compound & functional & remark & electron barrier from the first layer into the second [eV] \\
\hline
In$_{0.875}$Al$_{0.125}$P–In$_{0.125}$Al$_{0.875}$As heterointerface grown on GaAs$_{0.5}$Sb$_{0.5}$(001) & ML-HSE06 + SOC & this method failed a lab check & 0.25 \\
In$_{0.5}$Al$_{0.3125}$Ga$_{0.1875}$Sb–In$_{0.4375}$Al$_{0.5625}$P$_{0.625}$Sb$_{0.375}$ heterointerface grown on GaAs$_{0.125}$Sb$_{0.875}$(001) & ML-HSE06 + SOC & this method failed a lab check & -0.11 \\
In0.5625Ga0.4375As/In0.25Al0.75As0.75Sb0.25 on GaAs0.25Sb0.75(110) & ML-HSE06 + SOC & this method failed a lab check & 0.92 \\
Zn$_{0.5625}$Mg$_{0.4375}$Se–MgTe heterointerface grown on ZnTe(001) & ML-HSE06 + SOC & this method failed a lab check & 0.98 \\
CdTe–Zn$_{0.3125}$Cd$_{0.1875}$Mg$_{0.5}$Te heterointerface grown on MgTe(001) & ML-HSE06 + SOC & this method failed a lab check & 0.59 \\
In0.3125Al0.4375Ga0.25N/Al0.5625Ga0.4375N on GaN(0001) & ML-HSE06 + SOC & this method failed a lab check & 1.09 \\
ZnS0.6875Te0.3125/Hg0.3125Zn0.6875Se on InP(001) & ML-HSE06 + SOC & this method failed a lab check & -0.80 \\
Zn$_{0.625}$Mg$_{0.375}$S–In$_{0.4375}$Ga$_{0.5625}$As$_{0.0625}$P$_{0.9375}$ heterointerface grown on InP(001) & ML-HSE06 + SOC & this method failed a lab check & -0.35 \\
Si0.625Ge0.34375Sn0.03125/Si0.8125Ge0.1875 on Ge(110) & ML-HSE06 + SOC & this method failed a lab check & -0.15 \\
In$_{0.75}$Al$_{0.25}$P–In$_{0.3125}$Al$_{0.6875}$As$_{0.4375}$P$_{0.5625}$ heterointerface grown on Ge(110) & ML-HSE06 + SOC & this method failed a lab check & -0.05 \\
In$_{0.4375}$Al$_{0.5625}$As$_{0.5625}$Sb$_{0.4375}$–In$_{0.6875}$Al$_{0.3125}$As$_{0.6875}$Sb$_{0.3125}$ heterointerface grown on InAs(001) & ML-HSE06 + SOC & this method failed a lab check & -0.42 \\
Al$_{0.125}$Ga$_{0.875}$As$_{0.375}$Sb$_{0.625}$–In$_{0.5}$Al$_{0.5}$As$_{0.0625}$P$_{0.9375}$ heterointerface grown on GaAs(110) & ML-HSE06 + SOC & this method failed a lab check & 0.07 \\